A fitted model's guesses for known or invented materials (not calculations)

| formula | theory | remark | result |
|---|---|---|---|
| Al0.125Ga0.875Sb/gallium antimonide on In0.375Al0.625Sb(001) | ML-HSE06+SOC | this method failed a lab check | E_v(Al0.125Ga0.875Sb) - E_v(GaSb) -0.06 eV |
| In0.625Al0.375As/GaP0.125Sb0.875 on InP(110) | ML-HSE06+SOC | this method failed a lab check | E_v(In0.625Al0.375As) - E_v(GaP0.125Sb0.875) -0.89 eV |